According to ML-r²SCAN with HSE06 band edges, a ScNiSi contact to AlGaN2 (0001) (remark: this method failed a lab check) has a barrier height ΦBn of 1.5 eV.
According to ML-r²SCAN, the Ni(Sc) alloy at 650 K has a Gibbs free energy of grain boundary segregation of -0.9 eV.